# Machine-learning estimates for materials that may not exist

Calculations on K2AgI3 (Pnma) (T = 300 K) with ML-r2SCAN+rVV10 yield a κph ∥ c of 0.36 W m-1 K-1.
Calculations on F at the Si position (F_Si) in Ag4SiSe4 (Cm) (growth conditions most conducive to defect formation) with ML-r2SCAN+rVV10 with HSE06 band edges (remark: further charges may be stable) yield a defect formation energy of the +1 charge state for EF at the valence band edge of 1.6 eV.
With ML-r2SCAN meta-GGA, we obtain for Li8CaZn4 (I4/mmm) an ε2^inter(2 eV) of 3.2.
With ML-r2SCAN+rVV10, we obtain for Cs2U2S5 (Cmce) an atomisation energy per atom of 5.0 eV/atom.